ML estimates for real and hypothetical materials (not simulated directly):

formula	method	remark	result
Al0.125Ga0.875As/Hg0.375Zn0.125Cd0.5S0.5Se0.5 on GaAs(001)	ML-HSE06 + spin-orbit coupling	this method failed a lab check	valence band offset ΔE_v (positive if lower in Hg0.375Zn0.125Cd0.5S0.5Se0.5) 0.6 eV
Cd0.125Zn0.875Se/MgS0.1875Se0.75Te0.0625 heterojunction, strained to InP (110)	ML-HSE06 + spin-orbit coupling	this method failed a lab check	valence band offset ΔE_v (positive if lower in MgS0.1875Se0.75Te0.0625) 0.7 eV
GaAs0.9375P0.0625/In0.25Al0.75As0.6875Sb0.3125 on InP(001)	ML-HSE06 + spin-orbit coupling	this method failed a lab check	valence band offset ΔE_v (positive if lower in In0.25Al0.75As0.6875Sb0.3125) 0.2 eV
CdTe/Cd0.9375Zn0.0625Te heterojunction, strained to CdTe (001)	ML-HSE06 + spin-orbit coupling	this method failed a lab check	valence band offset ΔE_v (positive if lower in Zn0.0625Cd0.9375Te) 0.0 eV
GaSb/Zn0.75Mg0.25S0.375Se0.5625Te0.0625 on In0.75Al0.25As(001)	ML-HSE06 + spin-orbit coupling	this method failed a lab check	valence band offset ΔE_v (positive if lower in Zn0.75Mg0.25S0.375Se0.5625Te0.0625) 1.6 eV
In0.6875Ga0.3125As/In0.5625Ga0.4375As on AlAs0.55Sb0.45(001)	ML-HSE06 + spin-orbit coupling	this method failed a lab check	valence band offset ΔE_v (positive if lower in In0.5625Ga0.4375As) 0.0 eV
In0.6875Ga0.3125As0.25P0.75/Al0.875Ga0.125As0.9375Sb0.0625 on InP(001)	ML-HSE06 + spin-orbit coupling	this method failed a lab check	valence band offset ΔE_v (positive if lower in Al0.875Ga0.125As0.9375Sb0.0625) 0.0 eV
In0.6875Al0.3125As0.9375P0.0625/In0.5Al0.5As0.75P0.25 on InP(110)	ML-HSE06 + spin-orbit coupling	this method failed a lab check	valence band offset ΔE_v (positive if lower in In0.5Al0.5As0.75P0.25) 0.2 eV